Estimates only: a machine-learned model predicted what each named method would give, and no value below is a calculation or measurement. Some random noise has been added.

When the nearest-neighbour pair of Ba on the Si sublattice and Y on the Si sublattice in SiGe, ordered as zinc blende (the real alloy is random) is treated with ML-estimated HSE06, the defect-pair binding energy (all species neutral, positive for attraction) is about 1.2 eV.
Applied to the Al-on-Si substitution in the interfacial region of V3Ge/Si(110) (remark: an idealized interface), ML-estimated r2SCAN gives the segregation energy (minimum dopant energy over interface sites minus its energy within the semiconductor) as -1.22 eV.
ML-estimated HSE06 predicts the pair binding strength (energy by which the neutral pair lies below its separate neutral constituents) for the N-on-O substitution directly beside an extra Cu atom between lattice sites in TiO2 (P42/mnm) to be about 2.7 eV.
With exchange and correlation described by ML-estimated r2SCAN, the interface segregation energy (lowest-energy interface site minus semiconductor bulk site) for the Bi_Ge substitutional defect at the Nb3Ge (A15)/Ge(110) interface (remark: an idealized interface) is -1.6 eV.
The ML-estimated HSE06 number for the defect binding energy (pair and separate parts all uncharged, positive means bound) of the Mo adatom next to an adsorbed Zr atom in monolayer MoTe2 is 2.4 eV.
Our ML-estimated r2SCAN estimate of the interfacial segregation energy for an interstitial B atom at the boundary between Ge(001) and a film of amorphous Tm0.9Zn0.1O1.45 (remark: an idealized interface; a learned potential made the glass) is -6.68 eV.
The value we adopt for the ML-estimated HSE06 binding energy (separated minus paired, all defects neutral) of the 1NN complex of Mg occupying one Si site with a single As atom replacing Ge in SiGe (F-43m) is 1.7 eV.
The bulk-to-interface segregation energy for an interstitial C atom at the interface of Si(111) with an overlayer of YTe (remark: an idealized interface), according to ML-estimated r2SCAN, is -1.79 eV.
Using ML-estimated r2SCAN+rVV10, we find that the relaxed interfacial work of separation for the Pt3Sn(111)/InTaO4(010) (wolframite structure) junction incorporating Si at 3/4 monolayer coverage (remark: this method failed a lab check: a work of adhesion's change between two substrates) is 1.7 J/m².
For the Ta interstitial where ScGe meets Ge(001) (remark: an idealized interface), we find the ML-estimated r2SCAN dopant segregation energy to be -2.1 eV.
The ML-estimated HSE06 number for the neutral-pair binding energy of the Na_i defect next to a substitutional Nb atom in silicon is 1.6 eV.
For a pair of adjacent defects in HfSiO4 comprising the Ru_Hf substitutional defect and one Cl atom in an interstitial position (remark: all defects neutral), the defect-defect binding energy expected from ML-estimated HSE06 is 2.98 eV.
ML-estimated r2SCAN predicts the relaxed separation energy per unit area for Mo(110) on rock salt-type TiN(110) with 0.55 ML of S where the two meet (remark: not checked against measurements) to be 1.6 J/m².
The segregation energy (best interface site versus semiconductor bulk, negative values favour pile-up) for the W_i defect at the Si(001) face beneath a layer of amorphous Ga2O3 (remark: an idealized interface; a learned potential made the glass), according to ML-estimated r2SCAN, is about -0.05 eV.
Checked the ML-estimated HSE06 interstitial-to-cluster binding energy for an extra Au atom between lattice sites attached to a vacancy with two Se on neighbouring lattice sites in Ge (remark: all defects neutral) and got about 3.5 eV.
Here the neutral binding energy (referenced to the two isolated neutral defects, positive if pairing is favoured) for Si on the B sublattice immediately neighbouring an extra Au atom between lattice sites in zinc-blende BAs is given by ML-estimated HSE06 as about 1.0 eV.
The entry for Br occupying one Ge site and interstitial Co side by side in SiGe, ordered as zinc blende (the real alloy is random) records the ML-estimated HSE06 defect binding energy (pair and separate parts all uncharged, positive means bound) as 1.84 eV.
